# Values estimated by a neural network for real and hypothetical materials (not calculations)

With ML-r2SCAN, we obtain for Ir2Ni5Re5 (space group P2_1) an estimated bandgap of 0.00 eV.